Neural-network predictions for materials that may not exist.

strontium molybdate(VI) [P2₁/m, no. 11] by ML-HSE06 -> predicted bandgap energy 5.34 eV
MnInHfS₃ [Cmcm, no. 63] by ML-HSE06 -> predicted bandgap energy 0.00 eV
Na₃MoO₅ [I4/m, no. 87] by ML-HSE06 -> predicted bandgap energy 3.98 eV
RbSr₂SiO₄F [I4/mcm, no. 140] by ML-HSE06 -> predicted bandgap energy 6.56 eV
Pt₂InGe [Pmn2₁, no. 31] by ML-HSE06 -> predicted bandgap energy 0.00 eV
LiUAg₂RhS₇ [P3m1, no. 156] by ML-HSE06 -> predicted bandgap energy 0.00 eV
ZnNbO₃·5H₂O [P1̄, no. 2] by ML-HSE06 -> predicted bandgap energy 4.02 eV
Ca5Zr3Ti6GeO25 [C2] by ML-GW (G0W0@r²SCAN) -> predicted bandgap energy 5.18 eV
Ru2O4(AsO4)F [P-421m] by ML-HSE06+D3 -> predicted bandgap energy 1.61 eV
NiSc2SbO6 [P-1] by ML-HSE06 -> predicted bandgap energy 2.52 eV
C₆H₁₀O₂S₂ [C2, no. 5] by ML-HSE06 -> predicted bandgap energy 5.00 eV
AgFe(SO₄)₂ [C2/m, no. 12] by ML-HSE06 -> predicted bandgap energy 2.64 eV
Lu₂BeSi [P2₁/m, no. 11] by ML-HSE06 -> predicted bandgap energy 0.00 eV
SrCr₅Se₈ [F4̄3m, no. 216] by ML-HSE06 -> predicted bandgap energy 0.00 eV
C₁₃H₁₃ClN₂O [P1̄, no. 2] by ML-G0W0 with spin-orbit coupling -> predicted bandgap energy 4.85 eV
cupric tungstate [P2/c, no. 13] by ML-GW (G0W0@HSE06) -> predicted bandgap energy 3.05 eV